Surrogate-model predictions

Crystal  Theory  Remark  Result
NiAl (110) on Zr₂InN (0001)  ML-r²SCAN+rVV10  -  work of interfacial separation 4.1 J m⁻²
TiSe₂ (0001) on Ti₃InN (100)  ML-r²SCAN+rVV10  -  work of interfacial separation 1.7 J m⁻²
P63/mmc VP(10-10) on Fm-3m HoTe(100)  ML-r²SCAN+rVV10  -  work of interfacial separation 1.4 J m⁻²
Fm-3m Au(111) on Pm-3m TmTl(111)  ML-r²SCAN+rVV10  -  work of interfacial separation 2.6 J m⁻²
Au (111) on ZrMo₂O₈ (201̄)  ML-r²SCAN+rVV10  this method failed a lab check: work of separation  work of interfacial separation 0.5 J m⁻²
Si₃Ge (110) [diamond structure (100)] on WO₃ (001)  ML-r²SCAN+rVV10  -  work of interfacial separation 1.7 J m⁻²
NbAu₂ (101̄0) on SrTe (100)  ML-r²SCAN+rVV10  this method failed a lab check: work of separation  work of interfacial separation 1.7 J m⁻²
Mo (100) on cubic La₂O₃ (110)  ML-r²SCAN+rVV10  this method failed a lab check: work of separation  work of interfacial separation 1.6 J m⁻²
Pt₂Si₃ (0001) on Si (111)  ML-r²SCAN+rVV10  this method failed a lab check: work of separation  work of interfacial separation 3.1 J m⁻²
Pm-3n Nb3Te(111) on Fm-3m CoSi2(111)  ML-r²SCAN+rVV10  -  work of interfacial separation 3.8 J m⁻²
Im-3m Na(111) on P63/mmc NiSb(0001)  ML-r²SCAN+rVV10  -  work of interfacial separation 1.4 J m⁻²
Ba(110) on TaSi2(10−11) (C40 structure)  ML-r²SCAN+rVV10  this method has passed no lab check, and failed one on pairs that react  work of separation (WoS) 2 J m⁻²